ML estimates for materials that may not exist

monoclinic Br3Cl3ORb8 in No. 3 by ML-HSE -> predicted band gap 2.98 eV
rhombohedral AlGaIn2O6 in No. 146 by ML-HSE -> predicted band gap 3.79 eV